| Compound | Functional | Remark | Valence-band offset (first layer minus the second layer) [eV] |
|---|---|---|---|
| junction between AlAs1−xPx (x = 0.4375) and In0.5Al0.25Ga0.25P, coherently strained to (001)-oriented GaAs | ML-HSE06+SOC | this method failed a lab check | -0.08 |